Estimated by a model fitted to DFT

Q: What does ML-DFT-HSE06 give for Nb on Hf's site next to Ti on Hf's site in monoclinic HfO2 (P21/c) (remark: shallow levels aren't counted)?
A: The transition level above valence band (0/-1) is 4 eV.